Machine-learning estimates for possibly hypothetical materials (not first-principles results):

ML-r2SCAN meta-GGA run on crystalline Mo3ZrN4 on amorphous HfSiO4 with 7 O/nm² between them (remark: a learned potential made the glass) finished: work of adhesion W_ad for rigid separation = 2.38 J/m^2